crystal & method & remark & Young's modulus [GPa] \\
\hline
amorphous Fe$_{0.79}$Zr$_{0.08}$P$_{0.13}$ & ML-r2SCAN & a learned potential made the glass; the modulus is about 15% above a fully relaxed glass's & 139 \\
amorphous B$_{0.58}$Si$_{0.32}$Ti$_{0.1}$O$_{1.71}$ & ML-r²SCAN+rVV10 & a learned potential made the glass & 37.7 \\
amorphous Ni56P44 oxide & ML-r²SCAN+rVV10 & a learned potential made the glass & 71 \\
amorphous Si$_{0.79}$Ge$_{0.16}$Al$_{0.05}$O$_{1.975}$ & ML-r²SCAN+rVV10 & a learned potential made the glass & 64 \\
amorphous Ge$_{0.56}$Si$_{0.14}$Te$_{0.3}$ & ML-r²SCAN+rVV10 & a learned potential made the glass & 49.0 \\
amorphous La$_{0.5}$Si$_{0.41}$Zn$_{0.09}$O$_{1.66}$ & ML-r²SCAN+rVV10 & a learned potential made the glass & 78 \\
amorphous In77Zn21Ge2 oxide & ML-r²SCAN+rVV10 & a learned potential made the glass & 106 \\
amorphous As$_{0.3}$Sb$_{0.38}$Te$_{0.32}$ & ML-r²SCAN+rVV10 & a learned potential made the glass & 25.9 \\
amorphous Al$_{0.14}$Se$_{0.64}$S$_{0.22}$ & ML-r²SCAN+rVV10 & a learned potential made the glass & 14.8 \\
amorphous Hf$_{0.4}$Ta$_{0.2}$Si$_{0.2}$Sr$_{0.2}$O$_{1.9}$ & ML-r²SCAN+rVV10 & a learned potential made the glass & 91 \\
a-Si19.9Y12.8Zr2.8O64.5 & ML-r²SCAN+rVV10 & a learned potential made the glass & 89 \\
amorphous Zr89H11 at 3.156 g/cm³ & ML-r²SCAN+rVV10 & a learned potential made the glass & 133 \\
amorphous KSiO$_{x}$N$_{y}$ (K:Si = 89:11, O:N = 50:50) & ML-r²SCAN+rVV10 & a learned potential made the glass & 22.0 \\
amorphous Ta$_{0.85}$Si$_{0.15}$ & ML-r2SCAN & a learned potential made the glass; the modulus is about 15% above a fully relaxed glass's & 169 \\
amorphous As$_{0.1}$Te$_{0.17}$Se$_{0.73}$ & ML-r²SCAN+rVV10 & a learned potential made the glass & 14.1 \\
amorphous Sb$_{0.3}$Te$_{0.37}$Se$_{0.33}$ & ML-r²SCAN+rVV10 & a learned potential made the glass & 20.2 \\
amorphous Zn$_{0.4}$Ga$_{0.27}$Sn$_{0.24}$In$_{0.09}$O$_{1.42}$ & ML-r²SCAN+rVV10 & a learned potential made the glass & 111 \\
amorphous Ti$_{0.81}$Ba$_{0.13}$Si$_{0.06}$O$_{1.87}$ & ML-r²SCAN+rVV10 & a learned potential made the glass & 100 \\
amorphous Te73Y14Ge10Al3 oxide & ML-r²SCAN+rVV10 & a learned potential made the glass & 49.8 \\
amorphous AlSiZrHfO$_{x}$N$_{y}$ (Al:Si:Zr:Hf = 46:27:21:6, O:N = 65:35) & ML-r²SCAN+rVV10 & a learned potential made the glass & 155 \\
amorphous Hf58Lu42 oxide & ML-r²SCAN+rVV10 & a learned potential made the glass & 137 \\
amorphous As$_{0.31}$Se$_{0.32}$S$_{0.37}$ & ML-r²SCAN+rVV10 & a learned potential made the glass & 13.4 \\
a-Nb15Zr10.3Al4.4Ta1.6O68.7 & ML-r²SCAN+rVV10 & a learned potential made the glass & 99 \\
amorphous La$_{0.56}$Sn$_{0.44}$O$_{1.72}$ & ML-r²SCAN+rVV10 & a learned potential made the glass & 92 \\
amorphous B$_{0.62}$Si$_{0.28}$P$_{0.1}$O$_{1.74}$ & ML-r²SCAN+rVV10 & a learned potential made the glass & 36.1 \\
amorphous AlBO$_{x}$N$_{y}$ (Al:B = 91:9, O:N = 76:24) & ML-r²SCAN+rVV10 & a learned potential made the glass & 173 \\
amorphous Ta92La8 oxide & ML-r²SCAN+rVV10 & a learned potential made the glass & 89 \\
amorphous Fe$_{0.76}$Pb$_{0.06}$P$_{0.18}$ & ML-r2SCAN & a learned potential made the glass; the modulus is about 15% above a fully relaxed glass's & 123 \\
amorphous Si$_{0.51}$Sc$_{0.26}$Al$_{0.23}$O$_{1.755}$ & ML-r²SCAN+rVV10 & a learned potential made the glass & 88 \\
amorphous In76Ge16Sn8 oxide & ML-r²SCAN+rVV10 & a learned potential made the glass & 105 \\
amorphous Y$_{0.55}$P$_{0.45}$O$_{1.95}$ & ML-r²SCAN+rVV10 & a learned potential made the glass & 82 \\
amorphous In$_{0.31}$Ge$_{0.25}$Zn$_{0.22}$Mg$_{0.22}$O$_{1.405}$ & ML-r²SCAN+rVV10 & a learned potential made the glass & 99 \\